monoclinic Li5Ir8Pd5F2 (Pm, no. 6) by ML-r²SCAN+rVV10 -> volumetric mass density 13.4 g/cm^3